Estimates, from a fitted model

# ML-estimated heat of formation [eV/atom]; ML-estimated thermal conductivity κ [W m⁻¹ K⁻¹]; ML-estimated volume per atom [Å³]; ML-estimated rigidity modulus [GPa]
cobaltic chloride -0.87 1.89 21 14
Au2Cd11 -0.09 68 21 22
Hf3Fe2Rh6 -0.70 14.1 15.2 69
B2Mo2O9 -2.16 7.4 12.5 28
Co22V3 -0.05 37.6 11.2 90
Br2Cl4Sn3 -1.05 0.68 28 10
Ba3Cl2N2O5 -1.92 1.27 19.8 14
CdCl2H8O4 -1.08 1.34 11.1 11
La2Lu3FeO9 -3.48 2.51 13.2 73
Ce3Mg8Si7 -0.47 2.24 21 46
GeNd2O5Rb2 -2.68 1.19 18.5 32
Ag3BaS2 -0.84 0.474 23 19
BaH2P2O7 -2.44 1.47 12.6 20
C2CaO6Zn -2.10 3.11 10.6 44
Br2MnO6 (P2_1/c) -0.42 2.42 15.2 16
trichlorine nitride 0.09 1.58 25 4.4
Br5Sb -0.47 0.79 37 4.5
Li3CrH7 -0.22 4.01 8.1 25
molybdenum dibromide -0.74 1.74 29 8.0
Al3Fe -0.28 6.9 14.7 77
Co4O3 -1.04 7.3 10.3 53
Cs2P (P4/nmm) -0.49 0.61 40 6.9
praseodymium orthotantalate -3.52 2.54 13.4 71
Ag4NO4Re -0.60 0.82 15.2 15
RbIF2 -1.95 0.96 24 8
Ag2Be3F12Mg2 -3.12 1.91 11.8 30
Ag2GeF6 -2.02 1.11 14.0 11
MgSeO4 (Cmcm) -1.67 5.5 11.9 46
CdCu6Gd3Sc -0.25 17.0 18.9 31
GdMo8 0.02 36.8 16.7 90
O8SiTaTmZn2 -2.91 1.50 12.0 55
Cl11Ga3H2 -1.19 1.19 26 4.9